Surrogate-model predictions

K2MgH4 (001) [I4/mmm] with a FeAl3Si2 (110) [Pbcn] overlayer; ML-r²SCAN+rVV10 (remark: this method failed a lab check: work of separation); work of separation W_sep 0.7 J m-2
TaAs (001) [I41md] with a NbAs2 (10-1) [C2/m] overlayer; ML-r²SCAN+rVV10; work of separation W_sep 3.1 J m-2
Ce (111) in contact with TiO2-terminated SrTiO3 (001); ML-r²SCAN+rVV10 (remark: this method failed a lab check: a work of adhesion's change between two substrates); work of separation W_sep 2.4 J m-2
CaZn2P2 (0001) [P-3m1] with a NbAs (001) [I41md] overlayer; ML-r²SCAN+rVV10 (remark: this method failed a lab check: work of separation); work of separation W_sep 3 J m-2
Bi2Te2S (0001) [R-3m] with a Cu2SnTe3 (010) [Imm2] overlayer; ML-r²SCAN+rVV10 (remark: this method failed a lab check: work of separation); work of separation W_sep 0.2 J m-2
P63/mmc Ti3SiC2(0001) on P6/mmm AlB2(10-11); ML-r²SCAN+rVV10; work of separation W_sep 4.3 J m-2
InP (110) [F-43m] with a CuAlS2 (110) [I-42d] overlayer; ML-r²SCAN+rVV10; work of separation W_sep 0.5 J m-2
Ca2SiO4 (010) [Pnma] with a NiSb (10-10) [P63/mmc] overlayer; ML-r²SCAN+rVV10 (remark: this method failed a lab check: work of separation); work of separation W_sep 0.7 J m-2
Ba2PbO4 (001) [I4/mmm] with a FeSi (110) [P213] overlayer; ML-r²SCAN+rVV10; work of separation W_sep 2 J m-2
Ba(110) on BaSO4(100) (baryte structure); ML-r²SCAN+rVV10 (remark: this method failed a lab check: a work of adhesion's change between two substrates); work of separation W_sep 0.9 J m-2
BaCO3 (001) [Pnma] with a MoTe2 (0001) [P63/mmc] overlayer; ML-r²SCAN+rVV10; work of separation W_sep 0.3 J m-2
Pm-3m LaPd3(110) on I-42d CuInTe2(110); ML-r²SCAN+rVV10 (remark: this method failed a lab check: work of separation); work of separation W_sep 2 J m-2
Ag (100) [Fm-3m] with a LuS (100) [Fm-3m] overlayer; ML-r²SCAN+rVV10; work of separation W_sep 1.5 J m-2
Os (0001) in contact with PtSi (011); ML-r²SCAN+rVV10 (remark: this method has passed no lab check, and failed one on pairs that react); work of separation W_sep 3.7 J m-2
NbN (10-10) [P-6m2] with a V3B2 (201) [P4/mbm] overlayer; ML-r²SCAN+rVV10; work of separation W_sep 3.8 J m-2
InSe (0001) [R3m] with a CaS (100) [Fm-3m] overlayer; ML-r²SCAN+rVV10; work of separation W_sep 0.3 J m-2